Surrogate-model predictions

Ga(010) on YF3(010) (β-YF3 structure) | ML-r2SCAN+rVV10 (remark: this method failed a lab check: a work of adhesion's change between two substrates) | ideal work of separation 0.25 J m⁻²
MnP-type platinum silicide (210)–iridium(001) interface | ML-r2SCAN+rVV10 (remark: this method has passed no lab check, and failed one on pairs that react) | ideal work of separation 3.85 J m⁻²
Pd<sub>2</sub>Ge(11-21) (P-62m)/tungsten mononitride (0001) (P-6m2) | ML-r2SCAN+rVV10 | ideal work of separation 4.34 J m⁻²
ThNi<sub>2</sub>(0001) (P6/mmm)/ZrNi<sub>3</sub>(0001) (P6<sub>3</sub>/mmc) | ML-r2SCAN+rVV10 | ideal work of separation 4.1 J m⁻²